amorphous Sr0.7Si0.3O1.3 in contact with 4H-SiC
functional: ML-r2SCAN with hybrid band edges
remark: a learned potential made the glass; this method failed a lab check
conduction band lineup (Sr0.7Si0.3O1.3 measured from 4H-SiC): 0.56 eV